Compound, Space group, System, Functional, Remark, Result
two-layer MgB2Te6, -, -, ML-r2SCAN+rVV10, this method failed a lab check, work of adhesion (W_ad) 0.290 J/m²
Co3Sn6GeIr2, Fmmm, -, ML-r2SCAN meta-GGA, -, average linear thermal expansion coefficient at room temperature 12.2 10⁻⁶/K
film of orthorhombic dicobalt silicide (001) on trigonal samarium oxysulfide (0001), -, -, ML-r2SCAN+rVV10, this method failed a lab check, ideal work of separation (W_sep) 1.45 J/m²
fcc gold(111)/trigonal CaCd2P2(0001) stack, -, -, ML-r2SCAN+rVV10 with HSE06 band edges, this method failed a lab check, n-type Schottky barrier height 1.16 eV
Y2CoIr4P3, P-4m2, -, ML-r2SCAN meta-GGA, -, shear modulus 84 GPa
amorphous Ta0.6Ga0.4O2.1 on 4H-SiC, -, -, ML-r2SCAN with hybrid band edges, a learned potential made the glass; this method failed a lab check, electron barrier height 0.49 eV
film of hexagonal zirconium diboride (0001) on cubic rubidium hydride (100), -, -, ML-r2SCAN+rVV10, this method failed a lab check, ideal work of separation (W_sep) 1.19 J/m²
glassy Sn9As11P14Se66, -, -, ML-r2SCAN with HSE06's shift, a learned potential made the glass; this method failed a lab check, estimated optical band gap E_g from the Tauc plot 1.41 eV
CH3O3TaPb, R-3, "(21-31) surface, from the bulk band edges", ML-r2SCAN+rVV10, -, ionization potential (IP) 6.01 eV
Ca2Rh2Zn3Ga, "Cm, monoclinic", -, ML-r2SCAN meta-GGA, -, unscreened plasma frequency 4.13 eV
BaZnOTe, "R3m, rhombohedral", -, ML-r2SCAN meta-GGA, without LO-TO splitting, maximum zone-center phonon frequency (no LO-TO splitting) 532 cm^-1
film of rhombohedral MgPSe3(0001) on rhombohedral alumina(01-12), -, -, ML-r2SCAN+rVV10, this method failed a lab check, ideal work of separation (W_sep) 0.36 J/m²
(0001)-oriented Li3Ti4O8 surface, "R-3m, rhombohedral", -, ML-r2SCAN meta-GGA, -, surface energy σ 0.64 J/m²
"junction between In0.625Al0.375As0.6875Sb0.3125 and Hg0.4375Cd0.0625Mg0.5S0.8125Se0.125Te0.0625, coherently strained to (001)-oriented GaSb", -, -, ML-HSE06 + SOC, this method failed a lab check, ΔE_v (In0.625Al0.375As0.6875Sb0.3125 relative to Hg0.4375Cd0.0625Mg0.5S0.8125Se0.125Te0.0625) 1.01 eV
Sr(N3)2, Fddd, "Sr migration by the vacancy mechanism, charge: 2, path: the easiest", ML-HSE06 on a learned potential's paths, -, diffusion barrier 1.84 eV
amorphous Al59Sr24Ti17 oxide, -, -, ML-r2SCAN+rVV10, a learned potential made the glass, density ρ 3.52 g cm⁻³